Surrogate-model predictions

Within ML-r²SCAN+rVV10, monoclinic TiO(20-1) covered by cubic LaMg2(100) is found to have a W_sep of 1.8 J/m2.
orthorhombic YGe3(010) covered by cubic LaZn(110) was studied in ML-r²SCAN+rVV10, where its W_sep equals 2.5 J/m2.
orthorhombic Ag2SeO4(011) covered by cubic NbO(110) was studied in ML-r²SCAN+rVV10 (remark: this method failed a lab check: work of separation), where its W_sep equals 2 J/m2.
Within ML-r²SCAN+rVV10, orthorhombic OsP2(101) covered by tetragonal Ba2CaWO6(001) is found to have a W_sep of 1.6 J/m2.
tetragonal ScVO4(101) covered by CsCl-type TlCl(110) was studied in ML-r²SCAN+rVV10, where its W_sep equals 0.8 J/m2.
Within ML-r²SCAN+rVV10, fcc Pd(111) covered by hexagonal Mg(10-11) is found to have a W_sep of 3.6 J/m2.
cubic BAs(110) covered by cubic LiBr(110) was studied in ML-r²SCAN+rVV10, where its W_sep equals 0.3 J/m2.
Pm-3m TmAu(111) on I4/mmm Ba2SnO4(001) was studied in ML-r²SCAN+rVV10 (remark: this method failed a lab check: work of separation), where its W_sep equals 1.4 J/m2.